Surrogate-model predictions

crystal; functional; W_sep [J m⁻²]
Pm-3m ZrRu(100) on P-6m2 TaN(10-10); estimated r²SCAN+rVV10; 3.93